Values estimated by a neural network for possibly hypothetical materials (not first-principles results).

ML-r2SCAN with HSE06 band edges gives Cl on the O site in Y3ScO6 [No. 148] (remark: further charges may be stable) a (+/0) thermodynamic transition level above the valence band edge of 5.17 eV.

ML-hybrid DFT (HSE06) predicts that F on Se's site in BiRhSe [P213] (remark: further charges may be stable) has a (+/0) thermodynamic transition level above the valence band edge of 0.68 eV.

ML-hybrid DFT (HSE06) gives Se on the Hg site in BeHg3Se4 [No. 215] (remark: further charges may be stable) a (+/0) thermodynamic transition level above the valence band edge of 0.31 eV.

ML-r2SCAN+rVV10 with HSE06 band edges predicts that As on Se's site in MgSe [P63mc] (remark: further charges may be stable) has a (+/0) thermodynamic transition level above the valence band edge of 0.90 eV.

ML-r2SCAN with HSE06 band edges predicts that Ir on the Sr site in SrMg5P4 [No. 164] (remark: further charges may be stable) has a (+/0) thermodynamic transition level above the valence band edge of 0.46 eV.

ML-DD-RSH-CAM gives O on the Sm site in SmVO4 [No. 88] (remark: further charges may be stable; 4f levels left out) a (+/0) thermodynamic transition level above the valence band edge of 1.83 eV.

ML-hybrid DFT (HSE06) gives N on the Se site in ZnBeSe2 [No. 122] (remark: further charges may be stable) a (+/0) thermodynamic transition level above the valence band edge of 0.04 eV.

ML-hybrid DFT (HSE06) gives C on the Ta site in Hg3(TaO4)2 [No. 14] (remark: further charges may be stable) a (+/0) thermodynamic transition level above the valence band edge of 0.80 eV.

ML-hybrid DFT (HSE06) predicts that Cl on O's site in HfMo2O8 [P-31c] (remark: further charges may be stable) has a (+/0) thermodynamic transition level above the valence band edge of 3.61 eV.

ML-hybrid DFT (HSE06) gives F on Ta's site in SrTaF6 [R-3m] (remark: further charges may be stable) a (+/0) thermodynamic transition level above the valence band edge of 0.41 eV.

ML-r2SCAN with HSE06 band edges gives F on S's site in PtS [P42/m] (remark: further charges may be stable) a (+/0) thermodynamic transition level above the valence band edge of 1.16 eV.

ML-DD-RSH-CAM predicts that Hf on the Ta site in GaTaO4 [No. 60] (remark: further charges may be stable) has a (+/0) thermodynamic transition level above the valence band edge of 0.93 eV.

ML-DD-RSH-CAM predicts that an O-site vacancy in Sb3GaO6 [No. 206] (remark: further charges may be stable) has a (+/0) thermodynamic transition level above the valence band edge of 2.38 eV.

ML-r2SCAN with HSE06 band edges gives W on the Nb site in Na2NbSbO6 [No. 148] (remark: further charges may be stable) a (+/0) thermodynamic transition level above the valence band edge of 3.85 eV.

ML-hybrid DFT (HSE06) predicts that a Nb-site vacancy in Ag3NbSe3S [No. 160] (remark: further charges may be stable) has a (+/0) thermodynamic transition level above the valence band edge of 0.40 eV.

ML-hybrid DFT (HSE06) predicts that an interstitial H atom in LiInTe2 [No. 122] (remark: further charges may be stable) has a (+/0) thermodynamic transition level above the valence band edge of 1.35 eV.

ML-DD-RSH-CAM predicts that a S-site vacancy in Bi2S3 [No. 12] (remark: further charges may be stable) has a (+/0) thermodynamic transition level above the valence band edge of 1.35 eV.

ML-r2SCAN+rVV10 with HSE06 band edges gives N on the S site in HgZn2Te2S [No. 36] (remark: further charges may be stable) a (+/0) thermodynamic transition level above the valence band edge of 0.01 eV.

ML-hybrid DFT (HSE06) predicts that O on Bi's site in LaBi3Se6 [P21/m] (remark: further charges may be stable) has a (+/0) thermodynamic transition level above the valence band edge of 0.38 eV.

ML-hybrid DFT (HSE06) gives La on the Ag site in fischesserite Ag3AuSe2 (remark: further charges may be stable) a (+/0) thermodynamic transition level above the valence band edge of 0.87 eV.

ML-hybrid DFT (HSE06) predicts that Si on the P site in InP [No. 216] (remark: further charges may be stable) has a (+/0) thermodynamic transition level above the valence band edge of 0.01 eV.

ML-DD-RSH-CAM gives Sb on Ge's site in Sr2GeSe4 [Ama2] (remark: further charges may be stable) a (+/0) thermodynamic transition level above the valence band edge of 2.30 eV.

ML-r2SCAN+rVV10 with HSE06 band edges predicts that Te on the As site in LaAs2 [No. 14] (remark: further charges may be stable) has a (+/0) thermodynamic transition level above the valence band edge of 0.31 eV.

ML-hybrid DFT (HSE06) predicts that V on Ba's site in Ba5V3O13 [P63/m] (remark: further charges may be stable) has a (+/0) thermodynamic transition level above the valence band edge of 2.57 eV.

ML-hybrid DFT (HSE06) gives the Mo self-interstitial in La2MoO6 [No. 142] (remark: further charges may be stable) a (+/0) thermodynamic transition level above the valence band edge of 3.13 eV.

ML-r2SCAN+rVV10 with HSE06 band edges gives Si on Al's site in MgAl2ZrAs4 [I-42m] (remark: further charges may be stable) a (+/0) thermodynamic transition level above the valence band edge of 1.63 eV.

ML-r2SCAN+rVV10 with HSE06 band edges gives Fe on the Zn site in Tm2MgBe3Zn9Se16 [No. 195] (remark: further charges may be stable; 4f levels left out) a (+/0) thermodynamic transition level above the valence band edge of 0.65 eV.

ML-r2SCAN with HSE06 band edges gives Zr on the Sc site in Sc2S3 [No. 2] (remark: further charges may be stable) a (+/0) thermodynamic transition level above the valence band edge of 2.10 eV.

ML-hybrid DFT (HSE06) predicts that the W self-interstitial in WS2 [No. 160] (remark: further charges may be stable) has a (+/0) thermodynamic transition level above the valence band edge of 1.04 eV.

ML-hybrid DFT (HSE06) gives Cr on the Ga site in Ga4GeO8 [No. 12] (remark: further charges may be stable) a (+/0) thermodynamic transition level above the valence band edge of 1.23 eV.

ML-r2SCAN with HSE06 band edges predicts that Br on the S site in SrSc2S4 [No. 62] (remark: further charges may be stable) has a (+/0) thermodynamic transition level above the valence band edge of 2.33 eV.

ML-DD-RSH-CAM predicts that Si on the Ga site in Cu2GaAlTe4 [No. 82] (remark: further charges may be stable) has a (+/0) thermodynamic transition level above the valence band edge of 1.34 eV.